Compound, Symmetry, Case, Method, Remark, Result
germanium selenide (GeSe), "P4/nmm, #129", "(001) slab, from the bulk band edges", ML-r2SCAN+rVV10, -, ionization energy 4.49 eV
KLiTe, P4/nmm, (100) surface, ML-r2SCAN+rVV10, -, ionization energy 4.19 eV
PdMnTeO6, P-31c, "Mn and Te on each other's sites, charge: 0", ML-DFT-r2SCAN, -, energy to exchange two nearby atoms 2.22 eV
BrO2, "P2/m, #10", -, ML-rev-vdW-DF2, -, formation energy 0.15 eV/atom
Mo(110) on TiSi2(010) (C49 structure), -, -, ML-r2SCAN+rVV10, this method failed a lab check, work of separation 4.33 J/m²
Zr3Mg2Pt3Zn, "Amm2, #38", -, ML-DFT-r2SCAN, -, shear modulus 41.7 GPa
MgZr4N, "C2/c, #15", (110) slab, ML-r2SCAN+rVV10, -, surface energy 1.86 J/m2
W(110) on ScB2(10−11) (aluminium diboride structure), -, -, ML-r2SCAN+rVV10, this method failed a lab check, work of separation 4.17 J/m²
K2Ba10Si4O19, "Cc, #9", (010) slab, ML-DFT-r2SCAN, -, surface energy 0.76 J/m2
ZnIn2SnN4, "I-42m, #121", temperature: 300, ML-r2SCAN+rVV10, -, mean lattice thermal conductivity with one isotope of each element at 300 K by the Boltzmann equation in r2SCAN 54 W/(m K)
rhombohedral Ga2O3(01-12) on top of RbGeI3(110), -, -, ML-r2SCAN+rVV10 with HSE06 band edges, -, valence offset (film less substrate) -3.79 eV
Y0.53Si0.47O1.735 glass, -, -, ML-DFT-r2SCAN, a learned potential made the glass, static dielectric constant 11.3
Li2CaCeF8, "I-4, #82", -, ML-DFT-r2SCAN, -, electronic permittivity 2.56
Cr(100)/1L antimonene junction, -, -, ML-r2SCAN+rVV10 with HSE06 band edges, this method failed a lab check, electron barrier 1.11 eV
AgScP2Se6, "P-31c, #163", -, ML-DFT-r2SCAN, -, formation energy -0.64 eV/atom
non-crystalline Ni0.34Cu0.3Zr0.27P0.09, -, -, ML-DFT-r2SCAN, a learned potential made the glass; the modulus is about 15% above a fully relaxed glass's, Young's modulus 109 GPa
C26H28N6, "P-1, #2", -, ML-r2SCAN+rVV10, -, estimated band gap 2.63 eV
B0.72La0.21Sr0.07O1.465 glass, -, -, ML-r2SCAN+rVV10, a learned potential made the glass, Young's modulus 60 GPa
Ga0.42H0.58 glass (density 2.048 g/cm³), -, -, ML-DFT-r2SCAN, a learned potential made the glass, static dielectric constant 12.8
NiSb deposited on InAlP2(001), -, -, ML-DFT-r2SCAN, -, interface energy 0.85 J/m²
ZrAuP2, "Cmcm, #63", -, ML-DFT-r2SCAN, -, plasma frequency 4.15 eV
Y4B2F, "Imma, #74", -, ML-DFT-HSE06, -, formation energy -0.92 eV/atom
amorphous Ta44Ti28Nb14Si14 oxide, -, -, ML-r2SCAN+rVV10, a learned potential made the glass, density 5.50 g/cm³
Ni2GaBS4, "I-42m, #121", -, ML-r2SCAN+rVV10, -, estimated band gap 0.00 eV
film of crystalline Zr3WN4 on amorphous HfO2, -, -, ML-DFT-r2SCAN, a learned potential made the glass; this method failed a lab check, effective work function 3.95 eV
Sr2V2O7, C2/m, "(110) surface, from the bulk band edges", ML-DFT-r2SCAN, -, ionization energy 6.53 eV
Na5Cd6Cu4Al5S20, "C2/m, #12", -, ML-DD-r2SCANH with spin-orbit coupling, -, estimated band gap 1.86 eV
Y5Se6S2, P4332, -, ML-DFT-r2SCAN, -, plasma frequency 1.38 eV
Os(0001) on a Li2SiO3(100) (lithium metasilicate type) substrate, -, -, ML-r2SCAN+rVV10 with HSE06 band edges, -, electron barrier 3.75 eV
Hf0.88Ba0.09Al0.03O1.895 glass, -, -, ML-DFT-r2SCAN, a learned potential made the glass, static dielectric constant 17.8
SeTe, R3m, Sb on Te's site, ML-r2SCAN+rVV10 with HSE06 band edges, further charges may be stable, transition level above valence band (0/-1) 0.01 eV
ScW2N3, "P63/mmc, #194", (0001) slab, ML-DFT-r2SCAN, -, surface energy 2.67 J/m2